Estimated by a model fitted to DFT

Crystal, System, Theory, Remark, (-2/-3) level relative to the valence band maximum [eV]
baddeleyite (zirconium(IV) oxide), zirconium vacancy complexed with chromium at an interstitial site, ML-predicted DFT-HSE06, shallow levels aren't counted, 3.9